LaCaSr₂Te₄ (space group P4₂/mmc)
functional: ML-HSE06
predicted band-gap energy: 0.00 eV

a-SiO₂/a-HfO₂ heterostructure with a ternary oxide interlayer of 75 cation% Bi and 25 cation% Ac
functional: ML-r2SCAN
remark: a learned potential made the glass; this method failed a lab check; the HfO2 is largely crystalline
Vt shift: -0.748 V

Mg3ZnTe4 (space group P-4m2)
functional: ML-r2SCAN+rVV10, quasi-harmonic to first order
direction-averaged linear expansion coefficient αL(300 K) computed with the r2SCAN functional: 5.7 ppm/K

Si₀.₅₆Al₀.₃₇Sc₀.₀₇O₁.₇₈ glass
functional: ML-HSE06
remark: a learned potential made the glass
predicted band gap including tail states: 5.69 eV

Zr₂MgScN (space group P4/mmm)
functional: ML-r2SCAN+rVV10
B0: 122 GPa

Sn₂Mg₃Ca (space group C2/m)
functional: ML-r2SCAN
plasma frequency ωp: 2.61 eV

trigonal HfS₂(0001) covered by hexagonal InN(101̄0)
functional: ML-r2SCAN+rVV10 with HSE06 band edges
valence band step from HfS₂ to InN: 0.61 eV

La₂O₃ (space group C2/m)
functional: ML-r2SCAN
remark: without LO-TO splitting
highest phonon wavenumber at q = 0 (without LO–TO splitting): 519 cm^-1

BL Sb₂S₃
functional: ML-r2SCAN+rVV10
remark: this method failed a lab check
work of separation: 0.291 J m⁻²

BL Na₂WSe₄
functional: ML-r2SCAN+rVV10
remark: this method failed a lab check
work of separation: 0.242 J m⁻²

SnGe₃O₈ (space group Immm), Rh_Sn center
functional: an ML model of the study of a defect (r2SCAN, against HSE06's band edges, with one trapped carrier's self-interaction removed)
remark: further charges may be stable
defect formation enthalpy at mid-gap EF under the growth conditions most favourable to the defect: -0.08 eV

(201)-oriented V₂BaO₆ surface (space group C2/m), from the bulk band edges
functional: ML-r2SCAN
valence band maximum below the vacuum level: 7.90 eV

(110)-oriented TiMg₂O₄ surface (space group Fd3̄m)
functional: ML-r2SCAN
valence band maximum below the vacuum level: 6.57 eV

Sn4Hg4PtAu7S16 (space group C2/m)
functional: ML-HSE06+D3
predicted band-gap energy: 0.36 eV

Sc₂Se₃ (space group Fddd), Sᵢ center
functional: an ML model of the study of a defect (r2SCAN, against HSE06's band edges)
remark: further charges may be stable
defect formation enthalpy at mid-gap EF under the growth conditions most favourable to the defect: 1.79 eV

D03 LaMg₃(110)/rhombohedral NaYS₂(101̄4) interface
functional: ML-r2SCAN+rVV10 with HSE06 band edges
remark: this method failed a lab check
electron injection barrier: 0.38 eV

Sn₄Ir₄CaBa₂ (space group R3̄m)
functional: ML-r2SCAN
plasma frequency ωp: 2.68 eV

(101̄3)-oriented Mn₂Cr₂C₃ surface (space group P6₃/mmc)
functional: ML-r2SCAN
vacuum work function: 4.28 eV

SrSb₃ (space group C2/m)
functional: ML-r2SCAN
rigidity modulus: 17.9 GPa

BiOsO4 (space group C2/c), temperature: 300
functional: ML-r2SCAN
average lattice thermal conductivity κL at 300 K without isotope scattering (Boltzmann transport equation, r2SCAN): 5.4 W/mK

Si₀.₆₅₆₂₅Ge₀.₂₁₈₇₅Sn₀.₁₂₅–SiGe (Ge fraction 0.125) heterointerface, coherently strained to (001)-oriented Si
functional: ML-HSE06 + spin-orbit coupling
remark: this method failed a lab check
valence band step from Si₀.₈₇₅Ge₀.₁₂₅ to Si₀.₆₅₆₂₅Ge₀.₂₁₈₇₅Sn₀.₁₂₅: 0.55 eV

CaTiN2 (space group P-1)
functional: ML-r2SCAN
predicted band-gap energy: 1.65 eV

Ga₂SbN (space group R3m)
functional: ML-r2SCAN
B0: 88 GPa

Sn₂In₂Ba₃ (space group C2/m)
functional: ML-r2SCAN
predicted band-gap energy: 0.00 eV

silicon strontium aluminum oxynitride glass (Sr/(Si+Sr+Al) = 0.26, Al/(Si+Sr+Al) = 0.19, N/(N+O) = 0.21)
functional: ML-HSE06
remark: a learned potential made the glass
predicted band gap including tail states: 4.42 eV

hexagonal WSe₂(0001) covered by SnSe(100) [Pnma]
functional: ML-r2SCAN+rVV10 with HSE06 band edges
valence band step from WSe₂ to SnSe: 0.44 eV

P63/mmc SrCuAs(0001) on R-3m AgScO2(01-12)
functional: ML-r2SCAN+rVV10
remark: this method failed a lab check
work of separation: 0.97 J m⁻²

Zn₃Tl₂CaLi₂S₆ (space group I4̄2d)
functional: ML-r2SCAN
remark: without LO-TO splitting
highest phonon wavenumber at q = 0 (without LO–TO splitting): 399 cm^-1

Al₂CdO₄ (space group I4̄)
functional: ML-G0W0 with spin-orbit coupling
predicted band-gap energy: 5.56 eV

Ti2ZnPt (space group Cmcm), (010) surface
functional: ML-RPBE
C adsorption energy (RPBE): 1.66 eV

Cd3In3Si2TaO14 (space group P321)
functional: ML-HSE06
predicted band-gap energy: 3.78 eV

Sc₁₆Ge₁₁Te (space group P4̄)
functional: ML-r2SCAN
rigidity modulus: 52 GPa